Machine-learning estimates, not calculations

Ga (111) covered by Nb₂GaC (0001) by ML-r2SCAN+rVV10 => work of separation 3.7 J/m²
Ni (111) covered by V₅Si₃ (110) by ML-r2SCAN+rVV10 => work of separation 4.7 J/m²